Approximate values from a learned model for possibly hypothetical materials (not first-principles results).

With ML-r²SCAN+rVV10, we obtain for HfWS4 [Pm] an electron effective mass m* of 0.8 m_e.